Estimates, from a fitted model

ML-estimated volume per atom [Å³]
Ni$_{3}$HgS$_{4}$Cl$_{3}$, 19.5
Li$_{2}$TiFeV$_{3}$O$_{12}$, 12.0
AsNCl$_{2}$, 24
VH$_{5}$Te$_{2}$NO$_{7}$, 11.1
CsGa$_{2}$As$_{5}$O$_{16}$, 14.4
AuH$_{5}$O$_{2}$Cl$_{4}$, 15.7
BaSi2In9, 26
Cs$_{3}$HPtF$_{8}$, 18.8